triclinic H$_{2}$HfWO$_{6}$ in P$\bar{1}$ was studied in ML-r2SCAN, where its average lattice thermal conductivity κ$_{L}$ at room temperature without isotope scattering (Boltzmann transport equation, r2SCAN) equals 4 W/m-K.
Within ML-r2SCAN+U, Co2(AsO4)Br in P21/m (at 300 K) is found to have a phonon thermal conductivity of the isotopically pure crystal of 3 W/m-K.
Within ML-r2SCAN+rVV10, GdSbTe3 in R3m is found to have an average lattice thermal conductivity κ$_{L}$ at room temperature without isotope scattering (Boltzmann transport equation, r2SCAN) of 2.1 W/m-K.
ZrCl2 in P63/mmc was studied in ML-r2SCAN+D4, where its average lattice thermal conductivity κ$_{L}$ at room temperature without isotope scattering (Boltzmann transport equation, r2SCAN) equals 31 W/m-K.
Within ML-r2SCAN, triclinic LiLa$_{5}$Si$_{4}$ON$_{10}$ in P1 (at 300 kelvin) is found to have a phonon thermal conductivity of the isotopically pure crystal of 3 W/m-K.
orthorhombic MgZnCd$_{4}$S$_{6}$ in Imm2 (at 300 kelvin) was studied in ML-r2SCAN+rVV10, where its phonon thermal conductivity of the isotopically pure crystal equals 7 W/m-K.
KBr2Cl in P-62m (at 300 K) was studied in ML-r2SCAN+rVV10, where its phonon thermal conductivity of the isotopically pure crystal equals 0.6 W/m-K.
Within ML-r2SCAN+rVV10, monoclinic PdSiS$_{3}$ in C2/m is found to have an average lattice thermal conductivity κ$_{L}$ at room temperature without isotope scattering (Boltzmann transport equation, r2SCAN) of 18 W/m-K.
triclinic Ca$_{8}$As$_{2}$S$_{5}$ in P$\bar{1}$ (at 300 kelvin) was studied in ML-r2SCAN+rVV10, where its phonon thermal conductivity of the isotopically pure crystal equals 3 W/m-K.
Within ML-r2SCAN+U, rhombohedral Ba$_{2}$ScSbO$_{6}$ in R3m (at 300 kelvin) is found to have a phonon thermal conductivity of the isotopically pure crystal of 6 W/m-K.
triclinic Tl$_{8}$Ge$_{2}$TeAs$_{4}$S in P$\bar{1}$ was studied in ML-r2SCAN+rVV10, where its average lattice thermal conductivity κ$_{L}$ at room temperature without isotope scattering (Boltzmann transport equation, r2SCAN) equals 0.3 W/m-K.
Within ML-r2SCAN, BaTa2S4 in Pbcm (temperature: 300) is found to have an average lattice thermal conductivity κ$_{L}$ at room temperature without isotope scattering (Boltzmann transport equation, r2SCAN) of 7 W/m-K.
Within ML-r2SCAN, monoclinic Sr$_{2}$InRuS$_{6}$ in P2$_{1}$/c (at 300 kelvin) is found to have a phonon thermal conductivity of the isotopically pure crystal of 1.7 W/m-K.
Within ML-r2SCAN, triclinic Na$_{3}$NpS$_{4}$ in P$\bar{1}$ (at 300 kelvin) is found to have a phonon thermal conductivity of the isotopically pure crystal of 1.4 W/m-K.
orthorhombic Ca$_{3}$Zn$_{2}$Si$_{3}$Ge$_{2}$O$_{15}$ in Cmc2$_{1}$ was studied in ML-r2SCAN, where its average lattice thermal conductivity κ$_{L}$ at room temperature without isotope scattering (Boltzmann transport equation, r2SCAN) equals 2.2 W/m-K.
monoclinic YS$_{3}$ in P2$_{1}$/m (at 300 kelvin) was studied in ML-r2SCAN+rVV10, where its phonon thermal conductivity of the isotopically pure crystal equals 7 W/m-K.
rhombohedral ScAl$_{2}$CON in R$\bar{3}$m was studied in ML-r2SCAN, where its average lattice thermal conductivity κ$_{L}$ at room temperature without isotope scattering (Boltzmann transport equation, r2SCAN) equals 30 W/m-K.
orthorhombic AcTaO$_{4}$ in Pca2$_{1}$ was studied in ML-r2SCAN, where its average lattice thermal conductivity κ$_{L}$ at room temperature without isotope scattering (Boltzmann transport equation, r2SCAN) equals 2.5 W/m-K.
tetragonal Ag$_{4}$HfS$_{4}$ in I$\bar{4}$2m was studied in ML-r2SCAN, where its average lattice thermal conductivity κ$_{L}$ at room temperature without isotope scattering (Boltzmann transport equation, r2SCAN) equals 0.5 W/m-K.
Within ML-r2SCAN+U, CrCu2AsSO8 in Pnma (at 300 K) is found to have a phonon thermal conductivity of the isotopically pure crystal of 2.7 W/m-K.
Within ML-r2SCAN, monoclinic LaTaO$_{4}$ in P2$_{1}$/c (at 300 kelvin) is found to have a phonon thermal conductivity of the isotopically pure crystal of 2.5 W/m-K.
Within ML-r2SCAN+rVV10, YGa3N4 in Pmn21 (temperature: 300) is found to have an average lattice thermal conductivity κ$_{L}$ at room temperature without isotope scattering (Boltzmann transport equation, r2SCAN) of 25 W/m-K.
Within ML-r2SCAN+rVV10, monoclinic Na$_{2}$LiCa$_{3}$P$_{3}$ in Cm (at 300 kelvin) is found to have a phonon thermal conductivity of the isotopically pure crystal of 2.4 W/m-K.
Within ML-r2SCAN+rVV10, trigonal Na$_{5}$Ga$_{2}$SiGeAs$_{5}$ in P$\bar{3}$m1 (temperature: 300) is found to have an average lattice thermal conductivity κ$_{L}$ at room temperature without isotope scattering (Boltzmann transport equation, r2SCAN) of 2.3 W/m-K.